ML-DFT (r2SCAN) gives PdSi₁₅C₁₆ in Cm, no. 8 a volume of 10.6 Å³/atom. ML-revTPSS predicts that InAg₅Bi₁₀Te₄S₁₅ in C2, no. 5 has a volume of 25.7 Å³/atom.